Machine-learning estimates, not calculations

| compound | space group | system | functional | result |
|---|---|---|---|---|
| C | Fd-3m | Be on C's site next to interstitial Li | surrogate HSE | binding energy (positive if they attract) (Fermi level at the conduction band's bottom) 2.91 eV |
| hexagonal BN | - | magnesium on the boron site complexed with zinc on the boron site | estimated HSE | binding energy (positive if they attract) (Mg_B(0) + Zn_B(0) → Mg_B–Zn_B(0)) 1.33 eV |
| HfSiO4 | I41/amd | In on Hf's site next to N on O's site | ML-estimated HSE | binding energy (positive if they attract) (Fermi level at the conduction band's bottom) -0.42 eV |
| anatase TiO2 | - | Ge-on-Ti substitution adjacent to a C interstitial defect (Ge_{Ti}–C_{i}) | ML-predicted HSE | binding energy (positive if they attract) (Ge_Ti(0) + C_i(+1) → Ge_Ti–C_i(+1)) 0.33 eV |
| cuprite (Cu2O) | - | Al-on-Cu substitution adjacent to a C-on-O substitution (Al_{Cu}–C_{O}) | ML-estimated HSE | binding energy (positive if they attract) (Fermi level at the conduction band's bottom) 0.98 eV |
| zinc blende Si0.5Ge0.5 | - | Al-on-Ge substitution adjacent to a F interstitial defect (Al_{Ge}–F_{i}), long-range-ordered alloy | ML-HSE | binding energy (positive if they attract) (Fermi level at the valence band's top) 1.06 eV |
| theta-Al2O3 | - | Mg-on-Al substitution adjacent to a F interstitial defect (Mg_{Al}–F_{i}) | ML-HSE | binding energy (positive if they attract) (Fermi level at the valence band's top) 0.58 eV |
| AlN | - | In-on-Al substitution adjacent to a Re-on-Al substitution (In_{Al}–Re_{Al}) | estimated HSE | binding energy (positive if they attract) (In_Al(0) + Re_Al(0) → In_Al–Re_Al(0)) 0.09 eV |
| MgO | Fm-3m | Ni on Mg's site next to interstitial C | ML-predicted HSE | binding energy (positive if they attract) (Ni_Mg(0) + C_i(+1) → Ni_Mg–C_i(+1)) 1.03 eV |
| Si | - | Co interstitial defect adjacent to an O interstitial defect (Co_{i}–O_{i}) | ML-HSE | binding energy (positive if they attract) (Fermi level at the conduction band's bottom) 0.39 eV |
| monoclinic Ga2O3 | - | Na-on-Ga substitution adjacent to a Co interstitial defect (Na_{Ga}–Co_{i}) | surrogate HSE | binding energy (positive if they attract) (Na_Ga(-1) + Co_i(+2) → Na_Ga–Co_i(+1)) 1.69 eV |
| Si2N2O | Cmc21 | I on O's site next to Te on O's site | ML-estimated HSE | binding energy (positive if they attract) (between neutral defects) 0.35 eV |
| GaN | - | Cd-on-Ga substitution adjacent to a W-on-Ga substitution (Cd_{Ga}–W_{Ga}) | ML-HSE | binding energy (positive if they attract) (between neutral defects) 3.09 eV |
| β-Si3N4 | - | O-on-N substitution adjacent to an Y-on-Si substitution (O_{N}–Y_{Si}) | ML-HSE | binding energy (positive if they attract) (O_N(-1) + Y_Si(-1) → O_N–Y_Si(-2)) 0.38 eV |
| monoclinic ZrO2 | - | Ge-on-Zr substitution adjacent to a Li-on-Zr substitution (Ge_{Zr}–Li_{Zr}) | ML-HSE | binding energy (positive if they attract) (Ge_Zr(0) + Li_Zr(-1) → Ge_Zr–Li_Zr(-1)) 0.78 eV |
| monoclinic HfO2 | P21/c | Cu on Hf's site next to interstitial Cu | surrogate HSE | binding energy (positive if they attract) (Cu_Hf(0) + Cu_i(+2) → Cu_Hf–Cu_i(+2)) 1.3 eV |
| ZnO | - | F-on-O substitution adjacent to a K interstitial defect (F_{O}–K_{i}) | estimated HSE | binding energy (positive if they attract) (between neutral defects) -0.5 eV |
| c-In2O3 | - | Ag-on-In substitution adjacent to a Ta-on-In substitution (Ag_{In}–Ta_{In}) | estimated HSE | binding energy (positive if they attract) (Ag_In(-2) + Ta_In(+2) → Ag_In–Ta_In(0)) 1.76 eV |
| GaSb | - | In-on-Ga substitution adjacent to a Li-on-Ga substitution (In_{Ga}–Li_{Ga}) | ML-estimated HSE | binding energy (positive if they attract) (Fermi level at mid-gap) -0.04 eV |
| ZnGaInO4 | P2/m | Mg-on-Ga substitution adjacent to an Y-on-Ga substitution (Mg_{Ga}–Y_{Ga}), long-range-ordered alloy | surrogate HSE | binding energy (positive if they attract) (Fermi level at the conduction band's bottom) 0.05 eV |
| 2H-WSe2 | P63/mmc | Mg on W's site next to interstitial Cl | ML-HSE | binding energy (positive if they attract) (Mg_W(0) + Cl_i(+1) → Mg_W–Cl_i(+1)) 1.24 eV |
| InP | - | N-on-P substitution adjacent to a Sn-on-In substitution (N_{P}–Sn_{In}) | surrogate HSE | binding energy (positive if they attract) (N_P(0) + Sn_In(+1) + 2 e⁻ → N_P–Sn_In(-1)) 0.02 eV |
| rutile SnO2 | P42/mnm | F on O's site next to interstitial vanadium (V, which isn't a vacancy) | ML-estimated HSE | binding energy (positive if they attract) (F_O(+1) + vanadium_i(+2) → F_O–vanadium_i(+3)) -0.65 eV |
| 2H-WS2 | P63/mmc | Ag on W's site next to a vacancy of W | surrogate HSE | binding energy (positive if they attract) (Ag_W(-1) + v_W(-2) → Ag_W–v_W(-3)) 0.89 eV |